Surrogate-model predictions

C2/m TaAs2(20-1) on F-43m BeS(100) was studied in ML-r2SCAN+rVV10 (remark: this method failed a lab check: work of separation), where its work of separation equals 0.78 J/m2.
Within ML-r2SCAN+rVV10, bcc Mo(100)/orthorhombic HfSi2(010) is found to have a work of separation of 4.69 J/m2.
Within ML-r2SCAN+rVV10, Rh(111) on CaF2(111) (fluorite structure) (remark: this method failed a lab check: a work of adhesion's change between two substrates) is found to have a work of separation of 0.56 J/m2.
Within ML-r2SCAN+rVV10, Fm-3m VH2(110) on C2/m Ga2O3(100) (remark: this method failed a lab check: work of separation) is found to have a work of separation of 1.43 J/m2.